Calculated results with some random noise added

compound	symmetry	case	functional	remark	result
wurtzite GaN	-	Mn on the Ga sublattice immediately neighbouring the P_N substitutional defect	approximate HSE06	-	+2/+1 ionization level above the VBM 0.2 eV
Hf0.5Zr0.5O2 in hafnia's polar orthorhombic form, with Hf and Zr in alternate (001) planes	-	substitutional silicon on the hafnium sublattice beside scandium substituting for hafnium	approximate HSE06	-	energy gain upon Sc_Hf(-1) + Si_Hf(+1) → Sc_Hf–Si_Hf(0) 0.6 eV
4H-SiC	-	B on C's site next to Mg on Si's site	approximate HSE06	B_C–Mg_Si can rearrange into a lower defect	binding energy (positive if they attract) (B_C(-1) + Mg_Si(-1) → B_C–Mg_Si(-2)) 0.24 eV
rhombohedral LaAlO3	-	F on the O sublattice directly beside a vacant La site	approximate HSE06	-	charge-conserving binding energy for F_O(+1) + v_La(-1) → F_O–v_La(0) 0.9 eV
baddeleyite (ZrO2)	-	one Ta atom in place of a host Zr atom and a single Sc atom replacing Zr side by side	approximate HSE06	-	binding energy (positive if they attract) (Sc_Zr(-1) + Ta_Zr(+1) → Sc_Zr–Ta_Zr(0)) 0.13 eV
monoclinic HfO2	-	Ti-on-Hf substitution and In substituting for Hf on neighbouring sites	approximate HSE06	the host may rearrange around In_Hf–Ti_Hf(+1)	+1/0 thermodynamic level (from VBM) 0.46 eV
wurtzite ZnO	-	single Zn interstitial next to substitutional N on the O site	approximate HSE06	-	+2/+1 thermodynamic level (from VBM) 0.34 eV
bixbyite In2O3	Ia-3	1NN complex of the Ti_In substitutional defect with one C atom in place of a host O atom	approximate HSE06	C_O–Ti_In(+7) has rearranged away from the named sites; the host may rearrange around C_O–Ti_In(+7); C_O–Ti_In(+7) may not be converged; the host may rearrange around C_O–Ti_In(+5); C_O–Ti_In(+5) may not be converged	transition level above valence band (+7/+5) 0.52 eV